Learned estimates of DFT results

ML-r2SCAN with spin–orbit coupling run on Ca2AlNiO4 (space group C2) finished: conduction-band spin-splitting coefficient α = 0.0673 eV Å
ML-r2SCAN+rVV10 run on BaSnSbAs (space group I212121), at 300 K finished: c-axis lattice thermal conductivity = 0.68 W m⁻¹ K⁻¹
ML-r2SCAN run on tetragonal ordered ZnGa₁.₅Al₀.₅ (space group I4/mmm) finished: smallest principal plasma frequency = 8.46 eV
ML-r2SCAN run on tetragonal BaCoFGe (space group P4/nmm) finished: absorption cross section per unit volume of a small sphere in water from 700 to 1350 nm = 5.91 μm²/μm³
ML-r2SCAN run on IPt4Ag (space group F-43m) finished: interband contribution to ε2 at 1.5 eV = 30.4
ML-r2SCAN run on triclinic F₁₁FeTiTl₂ (space group P-1) finished: formation energy per atom including spin-orbit coupling = -2.67 eV per atom
ML-r2SCAN+rVV10 run on tetragonal Ba₂Bi₃InTi₄ (space group P-4m2) finished: smallest principal plasma frequency = 0.60 eV
ML-r2SCAN+rVV10 with HSE06 band edges run on monoclinic CsGeSe₃Y (space group P2₁/m), cobalt atom occupying a germanium lattice site (Co_Ge), under the most favorable growth conditions for the defect (remark: further charges may be stable) finished: defect formation energy of the 0 charge state for EF at the valence band edge = 0.80 eV